Learned estimates of DFT results for materials that may not exist (not simulated directly).

When As3 Fe3 Ga2 Nd3 (Imm2, no. 44) is calculated with ML-r2SCAN (remark: 4f levels left out), the predicted Eg is 0.00 eV. When tetragonal InGaP₂(100) [zincblende (110)] on cubic HfO₂(111) is calculated with ML-r²SCAN+rVV10 with HSE06 band edges, the VBO (film − the substrate) is 2.82 eV. When a (101)-oriented surface of Mn3 Se4 (C2/m, no. 12) is calculated with ML-r2SCAN, the WF is 5.24 eV. We ran ML-r²SCAN+U and HSE06 on Mn1 O12 Sb2 Sr6 (C2/m, no. 12) and found that its static dielectric constant is 18.1. We ran ML-PBE0 on Lu1 O6 Sr2 Ta1 (P3̄m1, no. 164) (remark: without LO-TO splitting) and found that its highest phonon wavenumber at q = 0 (without LO–TO splitting) is 852 cm⁻¹. We ran ML-PBEsol on Li23 Na23 Sr12 (I4̄m2, no. 119) and found that its bulk resistivity at room temperature is 16.8 micro-ohm cm. We ran ML-r2SCAN on a neutral samarium vacancy in Ag1 Rh1 Sm2 (Fm3̄m, no. 225) (Sm-rich) and found that its defect formation energy is 2.08 eV. When LaScO3/PbTiO3 on K0.5Na0.5Ta0.25Nb0.75O3(001) is calculated with an ML model of a dielectric-dependent hybrid + spin-orbit coupling (remark: this method failed a lab check), the VBO (first layer − the second layer) is -1.08 eV. We ran ML-r²SCAN with hybrid band edges on the 1L MoS₂/Ge₀.₄Ti₀.₆O₂ interface (remark: a learned potential made the glass; this method failed a lab check) and found that its electron tunneling barrier is 0.91 eV. We ran ML-r2SCAN on amorphous lead aluminum oxide (Pb₀.₈₃Al₀.₁₇O₁.₀₈₅) (remark: a learned potential made the glass) and found that its static relative permittivity εr is 18.0. We ran ML-r²SCAN+rVV10 with HSE06 band edges on trigonal La₂O₂S(011̄1) on rhombohedral MgTiO₃(011̄2) and found that its VBO (film − the substrate) is 1.35 eV. When Co(0001) on Si3N4(10−10) (β-silicon nitride structure) is calculated with ML-r²SCAN+rVV10 with HSE06 band edges, the barrier height ΦBn is 3.60 eV. We ran ML-r²SCAN+rVV10 on Ca4 Cl10 Pb1 (R3̄m, no. 166) and found that its conduction-band effective mass is 1.32 m_0. We ran ML-r2SCAN on Al2 Ba2 O5 (Ima2, no. 46) and found that its hole effective mass is 1.55 m_0. When a (010)-oriented surface of Ag15 O19 Pd2 Sb3 (C2/c, no. 15) is calculated with ML-r2SCAN, the ionization energy is 5.49 eV. We ran ML-r2SCAN on Ca2 Mo1 O8 Te1 (P2, no. 3) and found that its predicted Eg is 2.94 eV.